Output of a DFT surrogate (not first-principles results).

Calculations on YMn15Al4Pd24 (space group R-3) with ML-r2SCAN yield a shear modulus of 51 GPa.

Calculations on KV$_{10}$Cu$_2$S$_{20}$ (space group C2/m) with ML-r2SCAN yield a bulk modulus of 44.7 GPa.

With ML-HSE06 on a learned potential's paths, we obtain for Pb vacancy diffusion in Pb$_4$Zr$_3$PtO$_{12}$ (space group I4mm) (ion charge: 2, path: the easiest) a migration barrier of 3.00 eV.

Calculations on Ca$_2$Co$_3$Ag$_2$F$_{14}$ (space group C2) with ML-r²SCAN+U yield an estimated band gap of 0.05 eV.

Calculations on PrCoO$_4$ (space group I4$_1$md) with ML-HSE06 yield an electronic permittivity of 7.50.

With ML-r²SCAN+rVV10 with HSE06 band edges, we obtain for the Cd (0001)/monolayer GaTe junction (remark: this method failed a lab check) an electron barrier of 0.36 eV.

Calculations on the PtTe/monolayer HfS$_2$ junction with ML-r²SCAN+rVV10 with HSE06 band edges (remark: this method failed a lab check) yield an electron barrier of 0.28 eV.

Calculations on the In$_{0.3125}$Ga$_{0.6875}$As/AlSb heterojunction, (001) orientation, at the in-plane lattice constant of AlSb with ML-HSE06 + SOC (remark: this method failed a lab check) yield an electron barrier from the first layer into the second of 1.42 eV.

Calculations on the (10-11) surface of W3S4 (space group R-3) with ML-RPBE yield an adsorption energy of OH by RPBE of -0.11 eV.

With ML-r2SCAN, we obtain for ZnGa$_2$TiO$_6$ (space group I2$_1$2$_1$2$_1$) an electronic permittivity by r2SCAN of 4.47.

With ML-HSE06, we obtain for a Sr substitutional on Ag in spinel AgIn$_5$S$_8$ (remark: further charges may be stable) a transition level above valence band (+1/0) of 0.90 eV.

Calculations on a-MgO-SiO$_2$-TiO$_2$ (molar ratio 73:18:9) with an ML model of a learned potential yield a density of 3.00 g/cm³.

With ML-HSE06, we obtain for Ra$_2$ZnTeO$_6$ (space group P$\bar{3}$m1) an estimated band gap of 3.52 eV.

Calculations on amorphous As32Ge17Si8Se30S13 with ML-r²SCAN+D3 (remark: a learned potential made the glass) yield a formation energy of -0.12 eV/atom.

Calculations on Sb$_2$Se$_3$ (100) with a Ti$_3$Al (0001) overlayer with ML-r²SCAN+rVV10 with HSE06 band edges (remark: this method failed a lab check) yield an electron barrier of 0.59 eV.

With ML-DD-RSH-CAM, we obtain for an O interstitial in Li$_6$Pu$_2$O$_7$ (space group P$\bar{1}$) (remark: further charges may be stable) a transition level above valence band (+1/0) of 1.45 eV.

Calculations on the InAs (110)/CdF$_2$ (110) interface with ML-r²SCAN+rVV10 (remark: this method failed a lab check) yield a work of separation of 0.92 J/m².

With ML-r2SCAN, we obtain for the Ru_Ta + Ta_Ru antisite pair in Ta$_2$Ru$_6$C (space group Fm$\bar{3}$m) (charge: 0) an energy to exchange two nearby atoms of 2.65 eV.

With ML-HSE06+D3, we obtain for a neutral Se vacancy in DyMgSe3 (space group R-3) (Se-rich) a formation energy of 0.42 eV.

With ML-r²SCAN with HSE06's shift, we obtain for a-Se$_{41}$S$_{37}$Ge$_{16}$Ag$_6$ (remark: a learned potential made the glass; this method failed a lab check) an estimated Tauc gap of 1.51 eV.

With ML-HSE06 + SOC, we obtain for the In$_{0.375}$Ga$_{0.625}$As$_{0.75}$P$_{0.25}$/GaAs heterojunction, (001) orientation, at the in-plane lattice constant of GaAs (remark: this method failed a lab check) a hole barrier from the first layer into the second of 0.02 eV.

Calculations on Cs$_2$O (0001) on top of HfS$_2$ (0001) with ML-r²SCAN+rVV10 with HSE06 band edges yield a valence offset (film less substrate) of 1.09 eV.

With ML-r²SCAN+rVV10, we obtain for CrHTeS (space group R3m) a hole mass of 0.76 m_e.

With ML-r²SCAN+rVV10, we obtain for C$_2$H$_8$Cl$_3$CuN (space group P$\bar{1}$) a hole mass of 9.4 m_e.